Surrogate-model predictions

At the ML-HSE level, a missing Ga atom complexed with a F interstitial defect (v$_\text{Ga}$–F$_\text{i}$) in monoclinic gallium oxide shows a binding energy of the complex (neutral defects, isolated defects minus complex) of 2.17 eV.
At the surrogate HSE level, Au on C's site next to N on C's site in C [Fd-3m] shows a binding energy of the complex ((Au$_\text{C}$-N$_\text{C}$)[2−] formed from Au$_\text{C}$[2−] + N$_\text{C}$[0], isolated defects minus complex) of 4.35 eV.
At the estimated HSE level, P incorporated on the O sublattice complexed with a H interstitial defect (P$_\text{O}$–H$_\text{i}$) in rutile titanium dioxide shows a binding energy of the complex (E$_F$ at midgap, isolated defects minus complex) of 0.23 eV.
At the ML-estimated HSE level, C incorporated on the O sublattice complexed with Cu incorporated on the Hf sublattice (C$_\text{O}$–Cu$_\text{Hf}$) in monoclinic hafnium oxide (remark: shallow levels aren't counted) shows a donor ionization energy (1+/0) of 2.42 eV.
At the estimated HSE level, Li incorporated on the Si sublattice complexed with Zn incorporated on the Zr sublattice (Li$_\text{Si}$–Zn$_\text{Zr}$) in zircon-type ZrSiO$_4$ shows a binding energy of the complex ((Li$_\text{Si}$-Zn$_\text{Zr}$)[1+] formed from Li$_\text{Si}$[1+] + Zn$_\text{Zr}$[0], isolated defects minus complex) of 1.4 eV.
According to estimated HSE, N incorporated on the C sublattice complexed with a Be interstitial defect (N$_\text{C}$–Be$_\text{i}$) in 3C-silicon carbide (remark: shallow levels aren't counted) has a (3+/1+) defect level above the top of the valence band of 1.34 eV.
At the estimated HSE level, interstitial Cu next to interstitial N in wurtzite GaN [P63mc] shows a binding energy of the complex ((Cu$_\text{i}$-N$_\text{i}$)[3+] formed from Cu$_\text{i}$[2+] + N$_\text{i}$[1+], isolated defects minus complex) of -0.67 eV.
At the estimated HSE level, antisite B on the N sublattice complexed with La incorporated on the B sublattice (B$_\text{N}$–La$_\text{B}$) in h-boron nitride [P6$_3$/mmc] shows a binding energy of the complex ((B$_\text{N}$-La$_\text{B}$)[0] formed from B$_\text{N}$[0] + La$_\text{B}$[0], isolated defects minus complex) of 1.84 eV.
According to ML-estimated r²SCAN, diffusion of the Nb$_\text{Zn}$-v$_\text{Zn}$ complex in zinc selenide (singly negative) has a migration barrier of 1.65 eV.
According to ML-HSE, a Co interstitial defect complexed with a Ni interstitial defect (Co$_\text{i}$–Ni$_\text{i}$) in alpha-alumina has a binding energy of the complex (E$_F$ at the VBM, isolated defects minus complex) of -2.7 eV.
According to estimated HSE, F incorporated on the O sublattice complexed with Li incorporated on the Zr sublattice (F$_\text{O}$–Li$_\text{Zr}$) in m-zirconia has a binding energy of the complex (neutral defects, isolated defects minus complex) of 4.83 eV.
According to estimated r²SCAN, diffusion of the Ge$_\text{Nb}$-v$_\text{Nb}$ complex in niobium has a migration barrier of 0.99 eV.
At the ML-predicted HSE level, S incorporated on the As sublattice complexed with Sr incorporated on the Ga sublattice (S$_\text{As}$–Sr$_\text{Ga}$) in gallium arsenide shows a binding energy of the complex ((S$_\text{As}$-Sr$_\text{Ga}$)[0] formed from S$_\text{As}$[1+] + Sr$_\text{Ga}$[1−], isolated defects minus complex) of 0.88 eV.
At the estimated HSE level, B incorporated on the La sublattice complexed with N incorporated on the O sublattice (B$_\text{La}$–N$_\text{O}$) in hexagonal lanthanum oxide [P$\bar{3}$m1] (remark: shallow levels aren't counted) shows a (5+/4+) defect level above the top of the valence band of 1.47 eV.
According to ML-HSE, C on As's site next to N on As's site in zinc-blende AlAs [F-43m] has a binding energy of the complex (E$_F$ at midgap, isolated defects minus complex) of -0.18 eV.
At the estimated HSE level, a F interstitial defect complexed with the P self-interstitial (F$_\text{i}$–P$_\text{i}$) in indium phosphide (remark: shallow levels aren't counted) shows a (2+/1+) defect level above the top of the valence band of 0.5 eV.
According to ML-predicted HSE, Ca incorporated on the In sublattice complexed with a Li interstitial defect (Ca$_\text{In}$–Li$_\text{i}$) in bixbyite indium oxide [Ia$\bar{3}$] has a binding energy of the complex ((Ca$_\text{In}$-Li$_\text{i}$)[1+] formed from Ca$_\text{In}$[0] + Li$_\text{i}$[1+], isolated defects minus complex) of 0.27 eV.
According to surrogate HSE, substitutional Ag complexed with substitutional C (Ag$_\text{Si}$–C$_\text{Si}$) in silicon (remark: shallow levels aren't counted) has a (1+/0) defect level above the top of the valence band of 0.11 eV.
According to estimated HSE, substitutional Ba complexed with substitutional S (Ba$_\text{Ge}$–S$_\text{Ge}$) in germanium (remark: shallow levels aren't counted) has a (1+/0) defect level above the top of the valence band of 0.18 eV.
According to surrogate HSE, As on Y's site next to Mn on Y's site in cubic Y2O3 [Ia-3] has a binding energy of the complex ((As$_\text{Y}$-Mn$_\text{Y}$)[4+] formed from As$_\text{Y}$[2+] + Mn$_\text{Y}$[2+], isolated defects minus complex) of -0.3 eV.
According to ML-predicted r²SCAN, diffusion of interstitial Mn in IGZO [P2/m] (ordered crystalline, net charge +4) has a migration barrier of 1.49 eV.
At the ML-estimated HSE level, Ba incorporated on the Cu sublattice complexed with Ge incorporated on the Cu sublattice (Ba$_\text{Cu}$–Ge$_\text{Cu}$) in cuprous oxide [Pn$\bar{3}$m] (remark: shallow levels aren't counted) shows a (2+/1+) defect level below the bottom of the conduction band of 0.98 eV.
At the estimated HSE level, B incorporated on the Mo sublattice complexed with P incorporated on the S sublattice (B$_\text{Mo}$–P$_\text{S}$) in 2H-molybdenum disulfide [P6$_3$/mmc] (remark: shallow levels aren't counted) shows a (2−/3−) defect level above the top of the valence band of 1.24 eV.
According to ML-HSE, Sb on Al's site next to interstitial Cr in rhombohedral LaAlO3 [R-3c] (remark: shallow levels aren't counted) has a (4+/3+) defect level above the top of the valence band of 2.31 eV.